A fitted model's guesses for known or invented materials (not simulated directly).

[ML-r²SCAN+rVV10] Ba2BrClF2 [P4mm]: hole density of states mass = 6.9 m_e
[ML-r²SCAN] intermetallic NbWPd2 [Amm2]: colour CIELAB (L*) = 80.4
[ML-r²SCAN] Li7TaO6 (lithium tantalum oxide) [R3]: vibrational free energy (600 K) = -10 meV/atom
[ML-r²SCAN] AlFe3O8 [P21/c]: reflectance below the gap = 0.315
[ML-r²SCAN] intermetallic Sc2Ni9Pd [P4/mmm]: hydrostatic bulk modulus = 175 GPa
[ML-optB86b-vdW] V5Se8 (vanadium selenide) [P-3m1]: density = 5.90 g/cm³
[ML-r²SCAN+rVV10] C7H6ClNO4Se [P-1]: distance to the next conduction band = 0.09 eV
[ML-r²SCAN+U] Mn2Zn3Cr10O20 (manganese zinc chromium oxide) [P-1]: electron density of states mass = 2.7 m_e
[ML-r²SCAN] Y2Ti2O5S2 (YTOS) [I4/mmm]: estimated gap slope with log volume = 0.13 eV
[ML-r²SCAN+rVV10] BaTl4Ge2Bi4S17 [P-1]: distance to the next valence band = 0.009 eV
[ML-r²SCAN] VOAlC [P-3m1] (remark: probably metallic, and in good metals electrons carry most of the heat): minimum lattice thermal conductivity = 2.35 W/(m K)
[ML-r²SCAN+rVV10] film of CdCl2(0001) on monoclinic HfZrO4(001) [ferroelectric hafnia (100)]: shortest distance across = 3.08 Å
[ML-r²SCAN] AuIrO2 (gold iridium oxide) [R-3m], (01-12) slab: tensile surface stress averaged over directions = 1.16 N/m
[ML-r²SCAN] Au3Pt8Ga6ZnEu3 [P-3m1]: estimated band gap with spin-orbit coupling = 0.00 eV
[ML-r²SCAN] Cu2ZnSiTe2S2 [C2], at 300 K: lattice thermal diffusivity = 3.29 mm²/s
[ML-r²SCAN] SrCaGa4 [Immm]: Young's modulus = 91 GPa